Surrogate-model predictions

{"formula": "α-quartz SiO2", "sg": "P3221", "case": "complex of Cu replacing a Si atom and a S atom occupying an O site", "xc": "ML-estimated HSE06", "remark": "shallow levels aren't counted", "thermodynamic -1/-2 level above the valence band [eV]": 5.37}
{"formula": "polar orthorhombic HfO2", "case": "barium replacing a hafnium atom paired with iron replacing a hafnium atom", "xc": "ML-estimated HSE06", "remark": "shallow levels aren't counted", "+1/0 level relative to the VBM [eV]": 0.73}